monoclinic SnTe₃ (C2/m, no. 12) | ML-r2SCAN+rVV10 | total density of states (TDOS) at EF 0.438 per eV per atom
CaPaV2O8 (I-4m2) | ML-r²SCAN | total density of states (TDOS) at EF 0.289 per eV per atom
Al3Ga (P4/mmm) | ML-r²SCAN | total density of states (TDOS) at EF 0.371 per eV per atom
Y3Au2Al3 (Cmcm) | ML-r²SCAN | total density of states (TDOS) at EF 0.514 per eV per atom
trigonal Na₂Li₃Mn₁₀S₁₅ (P-3m1, no. 164) | ML-r2SCAN+U | total density of states (TDOS) at EF 0.221 per eV per atom
rhombohedral YBiO (R-3m, no. 166) | ML-r2SCAN+rVV10 | total density of states (TDOS) at EF 0.218 per eV per atom
hexagonal Dy₂Fe₃Co₄B₃ (P6/mmm, no. 191) | ML-r²SCAN | total density of states (TDOS) at EF 0.415 per eV per atom
rhombohedral Co₂RhP (R3m, no. 160) | ML-r²SCAN | total density of states (TDOS) at EF 0.587 per eV per atom